Surrogate-model predictions

According to ML-predicted DFT-HSE06, substitutional barium on the boron site paired with substitutional niobium on the boron site in h-BN has an association energy (Ba_B[0] + Nb_B[2+] ⇌ (Ba_B–Nb_B)[2+], energy released on pairing) of 1.47 eV. According to ML-estimated DFT-HSE06, substitutional hafnium on the aluminum site paired with the beryllium interstitial in corundum (Al2O3) has an association energy (Hf_Al[2−] + Be_i[0] ⇌ (Hf_Al–Be_i)[2−], energy released on pairing) of 1.63 eV. According to surrogate DFT-HSE06, substitutional cadmium on the hafnium site paired with a native oxygen interstitial in o-HfO2 (space group Pca2_1, #29) has an association energy (Cd_Hf[2−] + O_i[2−] ⇌ (Cd_Hf–O_i)[4−], energy released on pairing) of -0.16 eV. According to ML-estimated DFT-HSE06, P on C's site next to interstitial N in 3C-SiC (space group F-43m) has an association energy (Fermi level at the conduction band minimum, energy released on pairing) of 0.49 eV.